compound	theory	remark	formation energy E_f [eV/atom]
a-Se0.59As0.23Sb0.18	ML-r2SCAN+rVV10	a learned potential made the glass	-0.09
amorphous Si65Ca19La16 oxynitride with 42% N	ML-r2SCAN+rVV10	a learned potential made the glass	-2.39
a-Te0.48S0.35Ga0.17	ML-r2SCAN+rVV10	a learned potential made the glass	-0.23
a-Zr0.48Hf0.35La0.17O1.92	ML-r2SCAN+rVV10	a learned potential made the glass	-3.72
amorphous Zr43Lu39Hf18 oxide	ML-r2SCAN+rVV10	a learned potential made the glass	-3.74
amorphous Se oxynitride with 50% N	ML-r2SCAN+rVV10	a learned potential made the glass	-0.45
a-Se0.54S0.36In0.1	ML-r2SCAN+rVV10	a learned potential made the glass	-0.03
a-Al0.33Si0.28Lu0.21Zr0.18O1.73	ML-r2SCAN+rVV10	a learned potential made the glass	-3.33
a-B0.84Al0.11N0.05 (2.292 g/cm3)	ML-r2SCAN+rVV10	a learned potential made the glass	0.10
a-Pb0.85Ge0.12S0.03	ML-r2SCAN+rVV10	a learned potential made the glass	0.03
a-Se0.65H0.35 (1.691 g/cm3)	ML-r2SCAN+rVV10	a learned potential made the glass	0.05
amorphous silicon magnesium oxynitride (Mg/(Si+Mg) = 0.11, N/(N+O) = 0.14)	ML-r2SCAN+rVV10	a learned potential made the glass	-2.65
a-Bi0.42W0.4Ge0.18O2.19	ML-r2SCAN+rVV10	a learned potential made the glass	-1.89
amorphous Pb55Ta34W11 oxide	ML-r2SCAN+rVV10	a learned potential made the glass	-2.24
amorphous Co66B10Fe18Ta6	ML-r²SCAN	a learned potential made the glass	0.05
a-Al0.48As0.4Te0.12	ML-r2SCAN+rVV10	a learned potential made the glass	-0.41